{"formula": "SnSeS (2L)", "xc": "ML-r2SCAN+rVV10", "remark": "this method failed a lab check", "separation energy per unit area [J m⁻²]": 0.250}
{"formula": "bilayer NaNH3I", "xc": "ML-r2SCAN+rVV10", "remark": "this method failed a lab check", "separation energy per unit area [J m⁻²]": 0.280}
{"formula": "In2GeI2 bilayer (space group No. 166)", "xc": "ML-r2SCAN+rVV10", "remark": "this method failed a lab check", "separation energy per unit area [J m⁻²]": 0.215}
{"formula": "TaTi2Se3 (2L)", "xc": "ML-r2SCAN+rVV10", "remark": "this method failed a lab check", "separation energy per unit area [J m⁻²]": 0.443}
{"formula": "bilayer Hf5P2Te4", "xc": "ML-r2SCAN+rVV10", "remark": "this method failed a lab check", "separation energy per unit area [J m⁻²]": 0.379}
{"formula": "Nb2AgF12 (2L)", "xc": "ML-r2SCAN+rVV10", "remark": "this method failed a lab check", "separation energy per unit area [J m⁻²]": 0.255}
{"formula": "LaAgSb2Se6 (2L)", "xc": "ML-r2SCAN+rVV10", "remark": "this method failed a lab check", "separation energy per unit area [J m⁻²]": 0.353}
{"formula": "bilayer SnNCl", "xc": "ML-r2SCAN+rVV10", "remark": "this method failed a lab check", "separation energy per unit area [J m⁻²]": 0.231}
{"formula": "bilayer CdBr2", "xc": "ML-r2SCAN+rVV10", "remark": "this method failed a lab check", "separation energy per unit area [J m⁻²]": 0.185}
{"formula": "GaGeTe (2L)", "xc": "ML-r2SCAN+rVV10", "remark": "this method failed a lab check", "separation energy per unit area [J m⁻²]": 0.251}
{"formula": "SrCd2C2H10 (2L)", "xc": "ML-r2SCAN+rVV10", "remark": "this method failed a lab check", "separation energy per unit area [J m⁻²]": 0.316}
{"formula": "bilayer WCoI5", "xc": "ML-r2SCAN+rVV10", "remark": "this method failed a lab check", "separation energy per unit area [J m⁻²]": 0.229}
{"formula": "AgBiAs2Se6 bilayer (space group No. 148)", "xc": "ML-r2SCAN+rVV10", "remark": "this method failed a lab check", "separation energy per unit area [J m⁻²]": 0.292}
{"formula": "bilayer VAgAs2Se6", "xc": "ML-r2SCAN+rVV10", "remark": "this method failed a lab check", "separation energy per unit area [J m⁻²]": 0.306}
{"formula": "bilayer NaNH3Br", "xc": "ML-r2SCAN+rVV10", "remark": "this method failed a lab check", "separation energy per unit area [J m⁻²]": 0.310}
{"formula": "LiOH (2L)", "xc": "ML-r2SCAN+rVV10", "remark": "this method failed a lab check", "separation energy per unit area [J m⁻²]": 0.307}